amorphous (SiO2)0.5(TiO2)0.436(La2O3)0.064 by an ML model of a learned potential => density 3.45 g/cc
amorphous Sb49Se51 (at.%) by an ML model of a learned potential => density 5.35 g/cc
amorphous Ga7Si7Te55Se31 (at.%) by an ML model of a learned potential => density 4.95 g/cc
amorphous La63Si37 oxynitride with 5% N by an ML model of a learned potential => density 5.15 g/cc